# Output of a DFT surrogate for possibly hypothetical materials

We ran ML-r2SCAN+rVV10 on Y(HSeO3)(SeO3)·2H2O in P2_12_12_1, No. 19 and found that its predicted bandgap is 5.09 eV.

When V4Re3Pt in R-3m, No. 166 is calculated with ML-r2SCAN meta-GGA, the predicted bandgap is 0.00 eV.

When Mn2Fe16Sb7P2 in P-6m2, No. 187 is calculated with ML-r2SCAN meta-GGA, the predicted bandgap is 0.00 eV.

When ZnSeO3·5H2O in P1, No. 1 is calculated with ML-r2SCAN+rVV10, the predicted bandgap is 4.88 eV.